# Output of a DFT surrogate for real and hypothetical materials (not simulated directly)

- barium cadmium tantalate (Ba3CdTa2O9) in P-3m1, (01-12) face, from the bulk band edges: ML-r2SCAN ionization potential 5.84 eV
- 1L ZrSe2 in contact with Re(10-10): ML-r2SCAN+rVV10 unrelaxed work of separation 1.93 J/m²
- CoTa2S5 (010) in Cmcm: ML-RPBE adsorption energy of OH by RPBE 1.03 eV
- Re2NbAl in P212121: ML-r2SCAN bulk modulus 255 GPa